Estimates, from a fitted model

For each compound: ML-estimated bandgap [electronvolts]; ML-estimated enthalpy of formation [eV atom⁻¹]; ML-estimated melting point [K]
titanium iron oxide Ti0.4Fe0.6O2: 1.42 -2.20 1613
AgCl0.95Br0.05: 3.15 -0.65 703
Na3Nb3Si2O13 (P-62m): 3.93 -2.82 1495
Al0.92TlFe0.08Mo2O8: 2.94 -2.12 1208
SrCoBr5O15: 3.09 -0.47 628
lutetium praseodymium vanadium sulfide Lu0.7Pr0.3VS4: 1.45 -1.39 1416
Sr2AsPCd: 1.36 -1.03 1431
lanthanum magnesium phosphide LaMg3P3: 1.12 -1.06 1694
S0.92Zn0.08: 2.59 -0.14 444
CsIn(SnTe3)2: 1.10 -0.47 839
thallium manganese iodide Tl4MnI6: 2.72 -0.69 673
CsPb2Br4Cl: 3.82 -1.32 729
aluminum gallium lead sulfide Al1.2Ga2.8PbS7: 3.02 -0.98 1263
V2Te1.9W0.1O9: 2.18 -1.81 958
Li8Sn5Se14: 1.97 -0.86 898
P2Se2.98Ir0.02 (P21/c): 2.31 -0.13 623
Y8.1Yb0.9S6O7.5: 2.98 -3.37 2158
LaScS3: 2.20 -2.36 1845
SnCl1.9F0.1 (Pnma): 3.89 -1.17 497
europium titanium lithium sulfide EuTiLi2S4 (I-42m): 1.96 -1.79 1363
indium gallium nitride In0.76Ga0.24N: 1.28 -0.22 1710
Tb3B(SO)3: 2.56 -2.88 1793
RbBa2Sb3O10 (Pna21): 3.43 -2.22 1597
zinc vanadium oxide ZnV4O11: 1.75 -2.31 1283
Rb6Ti2PbBr4Cl14: 2.02 -1.84 705
rubidium cesium platinum iodide Rb1.8Cs0.2PtI6: 1.29 -0.88 744
indium gallium mercury selenide In1.16Ga0.84HgSe4: 1.68 -0.58 1130
NdTePdO: 1.28 -1.97 1726
NaCrS2O6: 2.86 -1.77 1031
Nb2AgAsS10: 1.66 -0.55 928
Be(BrO3)2: 5.29 -0.52 556
CrO9Ta2Te (P4/ncc): 2.63 -2.41 1715